| formula | symmetry | functional | cell volume per atom [Å3/atom] |
|---|---|---|---|
| Ge4TeS3 | R-3m | ML-r2SCAN+rVV10 | 22.0 |
| K₂MgGe | Cmcm | ML-r2SCAN+rVV10 | 33.6 |